Surrogate-model predictions

crystal; symmetry; case; functional; result
monoclinic HfO2; -; substitutional Mo on the Hf site adjacent to Ta on the Hf sublattice; ML-estimated HSE06; binding energy for E_F pinned at the conduction band's bottom -0.2 eV
monoclinic ZrO2; P21/c; W on the Zr site beside Nb replacing a Zr atom; ML-HSE06; binding energy associated with Nb_Zr(-1) + W_Zr(0) → Nb_Zr–W_Zr(-1) 0.1 eV